Within ML-r2SCAN, Ge7S16Zr (space group Immm) is found to have an electronic permittivity by r2SCAN of 6.67.
Within ML-HSE06, the CoLa2S4 (010) surface (space group P2_1/m) (from the bulk band edges) is found to have an ionization potential of 5.85 eV.
Within ML-r2SCAN, PZT 25/75 (Pb4ZrTi3O12) (space group I4mm) is found to have a mean electron mass of 1.01 electron masses.
the BiC2CsO6 (102) surface (space group P2_1) was studied in ML-r2SCAN, where its ionization potential equals 5.79 eV.